Machine-learning estimates, not calculations

Compound & Case & Functional & Result \\
\hline
m-HfO2 & Nb on Hf's site next to interstitial Fe & ML-HSE06 & binding energy in the neutral charge state 0.33 eV \\
silicon & Ag replacing a Si atom next to Na substituting for Si & ML-predicted HSE06 & binding energy associated with Ag_Si(0) + Na_Si(+1) → Ag_Si–Na_Si(+1) 2.05 eV \\